Estimates, from a fitted model

Columns: ML-estimated energy gap [electronvolts]; ML-estimated highest phonon frequency [cm⁻¹]; ML-estimated atomic volume Ω [Å³]; ML-estimated bulk modulus [GPa]; ML-estimated Young's modulus E [gigapascals]
V0.92Ta0.08Zn2N3 is 2.15 860 11.7 146 167
CsNbSe2S7 is 1.77 500 26 16.3 24.0
MgCd2Ga2S6 (magnesium cadmium gallium sulfide) is 3.30 420 23 51 55
BaMgSeO is 3.61 540 22 56 77
Zn3Pb2F10 (zinc lead fluoride) is 5.96 470 13.6 75 74
MgPt0.06Sn0.94O2 is 2.39 660 15.0 63 91
Cd0.74Zn0.26O (cadmium zinc oxide) is 2.55 430 12.5 147 120
InRb3Sb3Se8Tl is 1.56 230 32 19.4 27.3
Ga0.88In0.12Se is 1.96 310 25 34.5 46.6
Cu7GeSe5Cl is 1.34 290 18.9 64 59
Cs2NaInI6 is 2.18 170 44 12.9 15.8
TlSbSe3 is 1.07 230 28 24.8 30.1
Te2W3Se7Br10 is 1.54 330 30 15.3 21.4
Sr2ScIn0.05Bi0.95O6 is 2.67 720 13.7 139 181
K6Ta3.24Nb0.76S22 (potassium tantalum niobium sulfide) is 1.96 510 25 18.7 26.5
SmAsSe is 0.85 220 23 82 107
Na2Cu0.75Ag0.25SbS3 is 1.84 350 23 28.2 33.7
H2Si6O13 is 8.17 2100 11.5 52 102
SrS2Cl2O5 is 6.08 1100 17.9 24.0 28.6
Ti6Tm4Yb6O27 (titanium thulium ytterbium oxide) is 3.74 790 12.3 164 211
BiInO8V2 is 2.36 900 13.2 95 100
TiAg2F6 (titanium silver fluoride) is 3.64 640 13.8 43.0 27.4
Gd0.02Sm1.98MnNiO6 is 1.58 640 11.2 175 193
orthorhombic CaPtO0.56S2.44 (Pnma, orthorhombic) is 1.22 520 19.5 64 68